Surrogate-model predictions

Formula  Theory  Remark  W$_{sep}$ [J/m^2]
Im-3m Ta(110) on P63mc CdSe(11-20)  surrogate r2SCAN+rVV10  this method failed a lab check: work of separation  2.14
Cmcm LaRh(010) on I4/mmm Pt2Si(100)  surrogate r2SCAN+rVV10  -  2.65
P-3m1 TiTe2(0001) on Cmcm NbB(001)  surrogate r2SCAN+rVV10  -  1.4
BaH$_{2}$(001) (Pnma) covered by WSe$_{2}$(0001) (P6$_{3}$/mmc)  surrogate r2SCAN+rVV10  -  0.35